Properties predicted by machine learning for known or invented materials (not first-principles results)

amorphous Ge28S72
functional: an ML model of a learned potential
mass density: 2.30 g/cm^3

β-In₀.₅Al₀.₅GaO₃–β-In₀.₂₅Al₀.₇₅GaO₃ heterointerface grown on β-Al₀.₇₅In₀.₅Ga₀.₇₅O₃(001)
functional: an ML model of a dielectric-dependent hybrid + SOC
remark: this method failed a lab check
conduction band offset of the second layer with respect to the first layer: 0.39 eV